Machine-learning estimates, not calculations

[ML-estimated r2SCAN+rVV10] tetragonal SrCu2O2 (100)/orthorhombic Si2N2O (110) junction: work of separation = 2.46 J/m²
[ML-estimated r2SCAN+rVV10] CrB-type TaB (010)/kagome CoSn (10-10) junction: work of separation = 4.22 J/m²